Estimated by a model fitted to DFT

{"compound": "tetragonal V8N (110)/cubic ThTe (100) stack", "method": "ML-predicted r2SCAN+rVV10", "work of separation (WoS) [J/m2]": 3.3}
{"compound": "hexagonal Mg (0001)/cubic Pd3Sn (110) stack", "method": "ML-predicted r2SCAN+rVV10", "work of separation (WoS) [J/m2]": 3.06}
{"compound": "rhombohedral Sb (01-15)/cubic Ni (100) stack", "method": "ML-predicted r2SCAN+rVV10", "work of separation (WoS) [J/m2]": 2.53}
{"compound": "P63/mmc PdTe(10-10) on R3m InSe(0001)", "method": "ML-predicted r2SCAN+rVV10", "remark": "this method failed a lab check: work of separation", "work of separation (WoS) [J/m2]": 0.23}
{"compound": "cubic Ag (100)/cubic Fe3O4 (110) stack", "method": "ML-predicted r2SCAN+rVV10", "work of separation (WoS) [J/m2]": 1.3}
{"compound": "monoclinic TaSe3 (001)/cubic LaSb (100) stack", "method": "ML-predicted r2SCAN+rVV10", "work of separation (WoS) [J/m2]": 0.72}
{"compound": "F-43m CuI(110) on P42/nmc HfO2(001)", "method": "ML-predicted r2SCAN+rVV10", "work of separation (WoS) [J/m2]": 0.24}
{"compound": "cubic RuAl (110)/cubic SrMg (110) stack", "method": "ML-predicted r2SCAN+rVV10", "work of separation (WoS) [J/m2]": 2.4}